formula; symmetry; system; method; remark; result
monoclinic Ca2PbSnSi2O10; P21; (201) surface plane; ML-r2SCAN+rVV10; -; valence band maximum below the vacuum level 6.4 eV
phosphorus in copper at 850 K; -; -; ML-r²SCAN; -; free energy of grain boundary segregation -0.8 eV
rhombohedral Zn2Sn5Te8; R-3m; -; ML-r²SCAN; -; plasma frequency 2.1 eV
Al0.125Ga0.875As0.1875Sb0.8125/Al0.125Ga0.875Sb on In0.1875Al0.8125Sb(001); -; -; ML-HSE06+SOC; this method failed a lab check; conduction band step from Al0.125Ga0.875As0.1875Sb0.8125 to Al0.125Ga0.875Sb 0.2 eV
Na2(NH3)3BC3N3; Cmc21; -; ML-HSE; -; predicted VBM–CBM gap 5.1 eV
2L-InSiTe3; -; -; ML-r2SCAN+rVV10; this method failed a lab check; ideal work of separation 0.26 J/m^2
orthorhombic RbInO2; Pna21; (110) surface plane; ML-r²SCAN; -; valence band maximum below the vacuum level 3.5 eV
MgGeAsP; Cc; -; ML-r²SCAN; without LO-TO splitting; maximum zone-center phonon frequency (no LO-TO splitting) 372 cm^-1